Estimated by a model fitted to DFT

cubic gallium arsenide (GaAs) (F-43m), As-vacancy-assisted migration of As-site O, zinc-blende, neutral by ML-estimated HSE06 => migration barrier 2.63 eV
HfSiO4 (I41/amd), Al on Si's site next to Ge on Si's site by estimated HSE06 => binding energy (positive if they attract) (between neutral defects) 0.07 eV
zinc-blende SiGe (F-43m), interstitial C next to interstitial H, an ordered alloy by ML-predicted HSE06 => binding energy (positive if they attract) (between neutral defects) 1.99 eV
molybdenite (molybdenum disulphide) (P63/mmc), Na_{Mo}–Ti_{Mo} complex by ML-estimated HSE06 => binding energy (positive if they attract) (Na_Mo(-1) + Ti_Mo(-2) → Na_Mo–Ti_Mo(-3)) 0.01 eV
hexagonal tantalum nitride (TaN) (P-6m2), N-vacancy-assisted migration of N-site vanadium, WC-type by estimated r2SCAN => migration barrier 4.46 eV
4H-silicon carbide (P63mc), Ga_{C}–Si_{C} complex by estimated HSE06 => binding energy (positive if they attract) (Ga_C(+1) + Si_C(0) → Ga_C–Si_C(+1)) 0.93 eV
bixbyite indium(III) oxide (Ia-3), Cu_{In}–Lu_{In} complex by surrogate HSE06 (remark: shallow levels aren't counted) => transition level above valence band (+1/0) 0.47 eV
monoclinic gallium(III) oxide, Mg_{Ga}–Mn_{i} complex by ML-HSE06 => binding energy (positive if they attract) (Mg_Ga(-1) + Mn_i(+3) → Mg_Ga–Mn_i(+2)) 1.69 eV
monoclinic ZrO2 (P21/c), Mg on Zr's site next to interstitial Li by ML-predicted HSE06 (remark: shallow levels aren't counted) => transition level above valence band (+1/-1) 1.08 eV
rutile SnO2 (P42/mnm), interstitial O next to interstitial vanadium (V, which isn't a vacancy) by ML-estimated HSE06 => binding energy (positive if they attract) (Fermi level at the valence band's top) -0.64 eV
diamond-cubic germanium (Fd-3m), Cl_{Ge}–Zn_{Ge} complex by surrogate HSE06 => binding energy (positive if they attract) (Fermi level at the valence band's top) 2.33 eV
monoclinic HZO (HfZrO4) (Pc), O_{Zr}–Li_{i} complex, ordered alloy structure by ML-predicted HSE06 => binding energy (positive if they attract) (O_Zr(+1) + Li_i(+1) → O_Zr–Li_i(+2)) 0.83 eV
monoclinic HfO2 (P21/c), Re on Hf's site next to Sr on Hf's site by estimated HSE06 => binding energy (positive if they attract) (Re_Hf(+3) + Sr_Hf(0) → Re_Hf–Sr_Hf(+3)) 0.21 eV
cubic yttria (Ia-3), B_{Y}–C_{O} complex by surrogate HSE06 (remark: shallow levels aren't counted) => transition level above valence band (+6/+4) 1.92 eV
β-Si3N4 (P63/m), C on N's site next to Ga on Si's site by surrogate HSE06 (remark: shallow levels aren't counted) => transition level below conduction band (+1/0) 5.46 eV
h-boron nitride (P63/mmc), Ag_{B}–Si_{N} complex by ML-HSE06 (remark: shallow levels aren't counted) => transition level above valence band (+1/0) 2.54 eV
A-lanthana, Be_{La}–Fe_{La} complex by ML-HSE06 => binding energy (positive if they attract) (between neutral defects) 0.51 eV
alpha-quartz silica, Be_{i}–Li_{i} complex by ML-predicted HSE06 => binding energy (positive if they attract) (between neutral defects) 0.65 eV
cubic indium phosphide (InP) (F-43m), In-vacancy-assisted migration of In-site W, zinc-blende, -2 charge state by estimated r2SCAN => migration barrier 2.16 eV
2H-aluminum nitride, Zr_{Al}–C_{i} complex by surrogate HSE06 (remark: shallow levels aren't counted) => transition level below conduction band (-1/-2) 0.02 eV
2H-tungsten diselenide, C_{W}–Li_{W} complex by surrogate HSE06 (remark: shallow levels aren't counted) => transition level below conduction band (0/-1) 1.09 eV
cubic zinc selenide (ZnSe) (F-43m), Se-vacancy-assisted migration of Se-site Ga, zinc-blende, +3 charge state by surrogate r2SCAN => migration barrier 1.7 eV
theta-aluminum oxide, C_{i}–O_{i} complex by ML-estimated HSE06 => binding energy (positive if they attract) (C_i(+1) + O_i(0) → C_i–O_i(+1)) 1.73 eV
CuAu-type InGaAs2, v_{As}–v_{As} complex, ordered alloy structure by estimated HSE06 => binding energy (positive if they attract) (v_As(+1) + v_As(+1) + 2 e⁻ → v_As–v_As(0)) 0.23 eV
Co (P63/mmc), Cr migration by the vacancy mechanism, hcp, on Co's site, paired with a vacancy of Co by ML-predicted r2SCAN => migration barrier 0.76 eV
cubic carbon (C) (Fd-3m), interstitial Mo (Mo_{i}) diffusion, diamond-cubic, +2 charge state by ML-predicted HSE06 => migration barrier 3.34 eV
wurtzite GaN (P63mc), F on N's site next to interstitial C by estimated HSE06 => binding energy (positive if they attract) (F_N(0) + C_i(0) → F_N–C_i(0)) 2.46 eV
ZrSiO4 (I41/amd), Br migration by the interstitial mechanism, zircon-type, charge -1 by surrogate r2SCAN => migration barrier 0.15 eV
sphalerite-type cadmium telluride, Al_{Cd}–Sn_{Cd} complex by estimated HSE06 (remark: shallow levels aren't counted) => transition level above valence band (+3/+1) 0.62 eV
zinc-blende GaP (F-43m), Si on Ga's site next to Sr on Ga's site by surrogate HSE06 => binding energy (positive if they attract) (Si_Ga(+1) + Sr_Ga(0) → Si_Ga–Sr_Ga(+1)) 0.34 eV
diamond cubic silicon, Re_{Si}–Cu_{i} complex by estimated HSE06 (remark: shallow levels aren't counted) => transition level above valence band (+1/0) 0.74 eV
wurtzite zinc oxide, In_{Zn}–Ta_{Zn} complex by surrogate HSE06 => binding energy (positive if they attract) (between neutral defects) -0.4 eV